Surrogate-model predictions

According to ML-predicted r2SCAN+rVV10, the Pt (111)/Rb$_{2}$Se (110) interface (remark: this method failed a lab check: work of separation) has a work of separation per unit area of 1.22 J/m^2.

According to ML-predicted r2SCAN+rVV10, the hexagonal NbN (10-11)/Rh$_{2}$P (100) interface has a work of separation per unit area of 4.78 J/m^2.

According to ML-predicted r2SCAN+rVV10, P63/mmc Cr2AlC(10-10) on Pnma IrSi(101) has a work of separation per unit area of 2.48 J/m^2.

At the ML-predicted r2SCAN+rVV10 level, the ScAl$_{3}$ (111)/CrSBr (001) interface (remark: this method failed a lab check: work of separation) shows a work of separation per unit area of 0.27 J/m^2.

At the ML-predicted r2SCAN+rVV10 level, the Bi$_{12}$GeO$_{20}$ (100)/AgYTe$_{2}$ (001) interface shows a work of separation per unit area of 0.79 J/m^2.

At the ML-predicted r2SCAN+rVV10 level, the LaCd (110)/AuSn (10-11) interface shows a work of separation per unit area of 2.21 J/m^2.

At the ML-predicted r2SCAN+rVV10 level, the Ba$_{2}$ZnAs$_{2}$ (010)/YPtSb (110) interface shows a work of separation per unit area of 0.84 J/m^2.

According to ML-predicted r2SCAN+rVV10, the Ag (100)/PdCoO$_{2}$ (01-15) interface has a work of separation per unit area of 2.06 J/m^2.

According to ML-predicted r2SCAN+rVV10, Pd(001) on Ru-ended RuSi(111) (caesium chloride structure) (remark: this method has passed no lab check, and failed one on pairs that react) has an interface separation energy of 3.62 J/m^2.

At the ML-predicted r2SCAN+rVV10 level, the Pt (111)/MnBi (10-10) interface shows a work of separation per unit area of 2.99 J/m^2.

At the ML-predicted r2SCAN+rVV10 level, the InNbO$_{4}$ (010)/K$_{2}$SnCl$_{6}$ (100) interface shows a work of separation per unit area of 0.4 J/m^2.

At the ML-predicted r2SCAN+rVV10 level, Pnma NiGe(001) on P6/mmm LaCu2(0001) shows a work of separation per unit area of 2.78 J/m^2.

According to ML-predicted r2SCAN+rVV10, the Hf$_{2}$Si (101)/Al (100) interface has a work of separation per unit area of 2.94 J/m^2.

At the ML-predicted r2SCAN+rVV10 level, the bcc W (110)/Nb$_{2}$GaC (10-10) interface shows a work of separation per unit area of 2.91 J/m^2.

According to ML-predicted r2SCAN+rVV10, the LiGa (110)/VNi$_{3}$ (101) interface has a work of separation per unit area of 3.25 J/m^2.

According to ML-predicted r2SCAN+rVV10, the Bi$_{2}$Se$_{3}$ (0001)/Gd$_{3}$NbO$_{7}$ (100) interface has a work of separation per unit area of 0.72 J/m^2.